## single-layer BiOBr contacted by Bi(01-12)
ML-r2SCAN+rVV10 results
unrelaxed work of adhesion: 0.25 J/m²